# Surrogate-model predictions for real and hypothetical materials (not simulated directly)

With ML-r2SCAN with hybrid band edges, we obtain for amorphous B0.8Ti0.2O1.16N0.29 on 4H-SiC (remark: a learned potential made the glass; this method failed a lab check) a CBO (insulator relative to the semiconductor) of 1.27 eV.
Calculations on the (0001) facet of Si₃N₄ (silicon nitride) (P-3m1, no. 164) with ML-r2SCAN meta-GGA yield an ionization energy of 6.88 eV.